These calculated values have been blurred a little, so none is exact.

We report the approximate r²SCAN (2+/0) thermodynamic transition level above the valence band edge for the (Te(Sb)–Va(Sb)) defect complex in gallium(III) antimonide-I (remark: the host may rearrange around Te_Sb–v_Sb(+2); Te_Sb–v_Sb(0) can rearrange into a lower defect; the host may rearrange around Te_Sb–v_Sb(0); Te_Sb–v_Sb can rearrange into a lower defect) as -0.21 eV.
The table lists the approximate r²SCAN (2−/3−) thermodynamic transition level above the valence band edge for the (Ca(Zr)–Ti(Zr)) defect complex in monoclinic zirconium oxide (#14) as about 3.92 eV.
Density functional theory with approximate r²SCAN puts the barrier to long-range migration in three dimensions for Co(i) migration in scandium(III) oxide (#206, bixbyite, q = +3) (remark: r2SCAN's barrier changed by -0.30 eV from the smaller supercell to the larger, so it may not be converged in the cell's size; At the highest saddle the closed shell isn't the lowest electronic state; If the spin changes on the way, to 2 unpaired electrons, the barrier in r2SCAN in the smaller cell could be as low as 2.16 eV; If the spin changes on the way, to 4 unpaired electrons, the barrier in r2SCAN could be as low as 2.07 eV; If the spin changes on the way, to 4 unpaired electrons, the barrier in HSE06 could be as low as 1.94 eV) at 2.7 eV.
If approximate PBE0 is used for the (Ti(Hf)–H(i)) defect complex in monoclinic hafnium dioxide, the resulting (2−/3−) thermodynamic transition level above the valence band edge is about 5.55 eV.
Q: What is the approximate r²SCAN+rVV10 with HSE06 band edges band offset CBM(WSeTe) − CBM(CdPSe3) for the WSeTe/CdPSe3 vdW heterojunction? A: about 0.69 eV.
For the three-dimensional diffusion barrier (upper limit) of Ta(i) migration in carborundum (#186, 4H, q = 0, unpaired electrons: 1), approximate r²SCAN yields about 2.92 eV.
Modelling the VTe2/monolayer PtSe2 junction with approximate r²SCAN+rVV10, one finds that the work of separation without relaxation is 0.03 J m-2.
This section concerns a vacancy of As next to a vacancy of B in cubic BAs (F-43m) (remark: v_As–v_B can rearrange into a lower defect; v_As(0) can rearrange into a lower defect), whose association energy for neutral pair from neutral constituents (positive if bound) in approximate HSE06 is 1.80 eV.
The approximate HSE06 value of the highest solute-jump saddle-point energy Esp for Si-vacancy-assisted migration of Si-site Ge in carborundum (#216, 3C, q = -1, unpaired electrons: 3) (remark: If the spin changes on the way, to 1 unpaired electrons, the barrier in r2SCAN could be as low as 3.52 eV; If the spin changes on the way, to 1 unpaired electrons, the barrier in HSE06 could be as low as 3.47 eV) is about 4.02 eV.
We report the approximate r²SCAN+rVV10 with HSE06 band edges ΦBn for a Ni2Si(100) (Pnma)/AlAs(100) (F-43m) stack (remark: this method failed a lab check: a barrier's change between two metals on one substrate) as 1.43 eV.
The approximate PBE0 functional places the (4+/+) thermodynamic transition level above the valence band edge for the (N(O)–H(i)) defect complex in rock salt magnesium monoxide (remark: N_O–H_i(+4) may not be converged) at 0.08 eV.
When the CoSi2(111)/monolayer TiS3 junction is treated with approximate r²SCAN+rVV10, the work of separation without relaxation is about 0.44 J m-2.
Turning to the (Te(As)–H(i)) defect complex in CuAu-I ordered InGaAs2 (#115, ordered alloy) (remark: the host may rearrange around Te_As–H_i(0)), the approximate HSE06 association energy for neutral pair from neutral constituents (positive if bound) amounts to 0.6 eV.
Note that the approximate HSE06 association energy for Fermi level at the valence band maximum (positive if bound) for the (C(B)–Va(B)) defect complex in boron nitride (#216) is 0.13 eV.
The approximate r²SCAN number for the Qd of W-vacancy-assisted migration of W-site Cu in wolfram (#229, bcc) is about 5.91 eV.
Going by approximate HSE06, the association energy for Fermi level in the middle of the gap (positive if bound) for Si on Al's site next to interstitial N in wurtzite AlN (P63mc) should be 1.4 eV.
According to approximate r²SCAN+rVV10 with HSE06 band edges, the ΦBn for a Rh(111) (Fm-3m)/HfS2(0001) (P-3m1) stack (remark: this method failed a lab check: a barrier's change between two metals on one substrate) equals about 0.34 eV.
Our approximate HSE06 with spin–orbit coupling estimate of the band offset CBM(In0.5625Ga0.4375As) − CBM(In0.9375Al0.0625P) for In0.9375Al0.0625P/In0.5625Ga0.4375As on InP(001) is about -0.1 eV.
